Surrogate-model predictions

## SiC in F-43m, N migration by the vacancy mechanism, 3C, on C's site, paired with a vacancy of C, charge -2
ML-predicted DFT-HSE06 results
migration barrier: 3.88 eV